Values estimated by a neural network (not first-principles results):

With an ML model of the study of a defect (r2SCAN, against HSE06's band edges), we obtain for a Mn dopant on an In site (MnIn) in ZnIn2SnP4 (I-42m) (remark: further charges may be stable) a defect's formation energy in mid-gap, under the growth that favours it of 0.6 eV.
With ML-DFT (r2SCAN), we obtain for VCoIrCu (I4mm) a bulk modulus of 219 GPa.
Calculations on 36Ta2O5–24Al2O3–40SiO2 glass (mol%) with an ML model of a learned potential yield a density of 4.7 g/cm³.
Calculations on the (112) SrRh5Si surface (P4/mmm) with ML-RPBE yield an adsorption energy of O by RPBE of -0.2 eV.
Calculations on Y10Po3Te3C3S4 (P-1) with ML-DFT (r2SCAN) yield a bulk modulus of 61 GPa.
With ML-DFT (r2SCAN), we obtain for the (101) Y4Al2N surface (I4/mmm) a work function of 2.9 eV.
With ML-DFT (r2SCAN), we obtain for Ni2TeWO8 (P1) an electronic permittivity by r2SCAN of 4.8.
Calculations on the (211) Zn2Ga5 surface (P4/mbm) with ML-DFT (r2SCAN) yield a surface energy of 0.5 J/m2.
Calculations on a CeO2(110)/LaCuOSe(100) heterostructure, coincidence cell 2 with ML-r2SCAN+rVV10 with HSE06 band edges yield a valence offset (film less substrate) of -2.3 eV.
Calculations on Ba5CaCu3Ru6O21 (Cm) with ML-DFT (r2SCAN) yield a predicted band gap of 0.0 eV.
Calculations on Mg on O's site in Ga7Nb8BO32 (Cm) with ML-r2SCAN+rVV10 with HSE06 band edges (remark: further charges may be stable) yield a transition level above valence band (+1/0) of 4.1 eV.
Calculations on Y on AlGaN2(0001) with ML-DFT (r2SCAN) yield an interface energy of -2.0 J/m².
With ML-r2SCAN+rVV10 with HSE06 band edges, we obtain for a LaInO3(001)/Cu3TaS4(110) heterostructure a valence offset (film less substrate) of -1.3 eV.
Calculations on CsAlH3 (P21/c) with ML-DFT (r2SCAN) yield an electronic permittivity by r2SCAN of 3.0.
Calculations on the AlSb0.75P0.25/In0.25Al0.75As0.625Sb0.375 heterojunction grown on InAs(001) with ML-HSE06+SOC (remark: this method failed a lab check) yield an electron barrier from the first layer into the second of 0.0 eV.
Calculations on the (101) PdPt6Cu surface (P4/mmm) with ML-DFT (r2SCAN) yield a surface energy of 1.9 J/m2.
Calculations on Sr12TlCd9In2 (I4/mmm) with ML-DFT (PBEsol) yield a resistivity at 300 K of 43 μΩ cm.
Calculations on CsIn4GaSb2Te4 (P-1) with ML-r2SCAN+rVV10 yield a formation energy of -0.5 eV/atom.
Calculations on Bi and W on each other's sites in Bi2WO7 (C2) (charge: 0) with ML-DFT (r2SCAN) yield an energy to exchange two nearby atoms of 0.9 eV.
With ML-DFT (r2SCAN), we obtain for a dilute Cu impurity in Co (P4132) a heat of solution from its element of 0.4 eV.
Calculations on BaAgCuSiTe4 (Cc) with ML-hybrid DFT (HSE06) yield a formation energy of -0.6 eV/atom.
Calculations on BaGe4O9 (Pmmn) with ML-DFT (r2SCAN) yield a bulk modulus of 114 GPa.
Calculations on the 1L Bi2Te3/Zn(0001) interface with ML-r2SCAN+rVV10 with HSE06 band edges (remark: this method failed a lab check) yield an electron barrier of -0.7 eV.
With ML-DFT (r2SCAN), we obtain for the (110) BaMg2Au3 surface (Cmcm) a surface energy of 0.7 J/m2.
With ML-DFT (r2SCAN), we obtain for amorphous SiO2/HfO2 with a mixed-oxide dipole layer (75% Ti, 25% Pb) (remark: a learned potential made the glass; this method failed a lab check; the HfO2 is largely crystalline) a threshold shift of -0.30 V.
Calculations on P63/mcm Ti5Si3(0001) on P63/mmc YCuO2(11-22), fit 2 with ML-r2SCAN+rVV10 with HSE06 band edges (remark: this method failed a lab check) yield an electron barrier of 1.4 eV.
Calculations on LiBr(100)/BaCu2S2(100) with ML-r2SCAN+rVV10 (remark: this method failed a lab check) yield a work of separation of 0.6 J/m².
Calculations on a neutral missing O atom (VO) in PrAgO2 (R-3m) (O-rich) with ML-DFT (r2SCAN) yield a formation energy of 4.4 eV.
Calculations on amorphous Co64Si36 oxide with ML-r2SCAN with HSE06's shift (remark: a learned potential made the glass; this method failed a lab check) yield a predicted Tauc gap of 4.1 eV.
Calculations on CaBr2 (Pbca) with ML-DFT (r2SCAN) yield a predicted band gap of 5.3 eV.
Calculations on the (102) Rb5Tl3Ga9Bi3O19 surface (P2) with ML-r2SCAN+rVV10 yield an ionization potential of 4.1 eV.
With ML-r2SCAN+rVV10, we obtain for 57.3SiO2–38.5BaO–4.2Al2O3 glass (mol%) (remark: a learned potential made the glass) a formation energy of -3.2 eV/atom.